# Values estimated by a neural network (not first-principles results)

ML-r2SCAN+rVV10 run on Au2CsRbTe4Zr [P2, #3] finished: shear modulus = 10.0 GPa
ML-r2SCAN+rVV10 run on amorphous Ta55Hf45 oxynitride with 37% N (remark: a learned potential made the glass) finished: formation energy = -2.60 eV/atom
ML-r2SCAN run on Sr2Ta2O7 (strontium tantalum oxide) [Cmc2_1, #36] (remark: without LO-TO splitting) finished: top optical phonon = 891 cm-1
ML-r2SCAN run on Na8CeO6 (sodium cerium oxide) [R-3, #148] finished: bulk modulus = 56 GPa
ML-r2SCAN+rVV10 run on CaIr2P2 (0001) [P3_221]/ZnO (0001)A [P6_3mc] interface (remark: this method failed a lab check) finished: work of separation = 2.36 J/m²
ML-r2SCAN run on InRhGe2 (indium rhodium germanide) [Cmcm, #63] finished: bulk modulus = 105 GPa
ML-r2SCAN run on Co2Ir3Sb [Fmm2, #42] finished: bulk modulus = 233 GPa
ML-r2SCAN run on intermetallic Li2AuSn2 [I4_1/amd, #141], (101) slab finished: work function = 3.72 eV
ML-r2SCAN+rVV10 run on MgB2 (10-11) [P6/mmm]/Ag (100) [Fm-3m] interface (remark: this method failed a lab check) finished: work of separation = 2.00 J/m²
ML-r2SCAN run on intermetallic SrMg2In2 [I4/mmm, #139] finished: energy of formation = -0.38 eV/atom
an ML model of a learned potential run on amorphous Ni69Si31 oxynitride with 20% N finished: density = 3.54 g/cm³
ML-r2SCAN, quasi-harmonic to first order run on spinel Co2MgO4 finished: mean linear thermal expansion at 300 K by r2SCAN = 4.7 10⁻⁶/K
ML-BEEF-vdW, on RPBE's structures run on AgNb2Se4 (silver niobium selenide) [P3m1, #156], (11-20) slab finished: adsorption energy of S by BEEF-vdW = -1.29 eV
ML-r2SCAN run on FeMgF5 (iron magnesium fluoride) [P2_1/m, #11], neutral Mg vacancy, Mg-rich finished: defect formation energy = 12.63 eV
ML-r2SCAN+rVV10 with HSE06 band edges run on Ru (0001) [P6_3/mmc] on top of Ca3BiN (110) [Pm-3m] (remark: this method failed a lab check) finished: electron barrier = 0.94 eV
ML-r2SCAN run on BaTa2Os4IrB2 [Cm] finished: shear modulus = 89 GPa
ML-r2SCAN+rVV10 run on Ba5Cs2Hf4O16Pt2 [C2, #5], (22-1) slab finished: ionization energy = 3.33 eV
ML-r2SCAN with HSE06 band edges run on BAs (001)–ReSi interface (remark: this method failed a lab check) finished: electron barrier = 1.35 eV
ML-r2SCAN+rVV10 run on amorphous Si39Mo27Zn26Al8 oxide (remark: a learned potential made the glass) finished: density = 3.83 g/cm³
ML-r2SCAN+rVV10 run on a-N0.38Si0.34Mo0.18Nb0.1 (2.743 g/cm3) (remark: a learned potential made the glass) finished: Young's modulus = 220 GPa
ML-r2SCAN+rVV10 run on amorphous Si70Co30 oxynitride with 30% N (remark: a learned potential made the glass) finished: Young's modulus = 110 GPa
ML-r2SCANh run on Ca10Si9H4O26 [Pm] finished: predicted band gap = 5.76 eV
ML-r2SCAN with HSE06 band edges run on FMgSbSr [P4/nmm, #129], Cl substituting for F, in the growth that favours it most (remark: further charges may be stable) finished: formation energy with Fermi level in mid gap = 1.51 eV
ML-r2SCAN+rVV10 run on LaNi2BiAs (lanthanum nickel bismuth arsenide) [P4/nmm, #129] (remark: without LO-TO splitting) finished: top optical phonon = 237 cm-1